Approximate values: calculated results with some random noise added.

The entry for the Vac_C–Vac_C center in 4H-silicon carbide records the approximate HSE06 hybrid DFT transition level (+4/+3) above Ev as 0.16 eV.
According to approximate HSE06 hybrid DFT, the acceptor level (0/-1) above Ev for Vac_Se in 2H-tungsten diselenide equals 1.3 eV.
We consider B on N's site next to Si on B's site in h-BN (P63/mmc), for which the approximate PBE0 acceptor level (0/-1) above Ev is 3.3 eV.
As for C on B's site next to C on N's site in h-BN (P63/mmc), the acceptor level (0/-1) above Ev with approximate r2SCAN meta-GGA comes out at about 4.93 eV.
The approximate HSE06 hybrid DFT value of the triple acceptor level (-2/-3) above Ev for the O_i–Vac_Si center in β-silicon nitride (remark: v_Si–O_i(-2) can rearrange into a lower defect; v_Si–O_i can rearrange into a lower defect) is 3.5 eV.
Our approximate HSE06 hybrid DFT estimate of the double acceptor level (-1/-2) above Ev for the Sc_Si–Al_Si center in 4H-silicon carbide (No. 186) is about 1.8 eV.
With exchange and correlation described by approximate HSE06 hybrid DFT, the triple donor level (+3/+2) above Ev for the Ga_In–C_O center in bixbyite indium(III) oxide is about 2.3 eV.
For the double donor level (+2/+1) above Ev for the Vac_N–S_N center in zincblende boron nitride (remark: S_N–v_N can rearrange into a lower defect), the approximate r2SCAN meta-GGA value is about 3.0 eV.
The donor level (+1/0) above Ev that approximate r2SCAN meta-GGA assigns to the Zn_Al–Ge_Al center in aluminum nitride is 0.5 eV.
With exchange and correlation described by approximate HSE06 hybrid DFT, the donor level (+1/0) above Ev for the Sn_Si–N_Si center in silicon is about 0.6 eV.
